# Estimates from a network trained on simulations (not calculations)

## F₃H₆NO₅PCa in No. 14
ML-r2SCAN+rVV10 results
hole mass: 25.5 m0

## TlSn₃Cl₇ in No. 187
ML-r2SCAN+rVV10 results
hole mass: 2.23 m0

## Rb₆Li₃Pr₂Ir₃O₂₁ in No. 1
ML-r2SCAN meta-GGA results
hole mass: 15.3 m0

## K₃GdBr₃Cl₃ in No. 146
ML-r2SCAN+rVV10 results
hole mass: 8.4 m0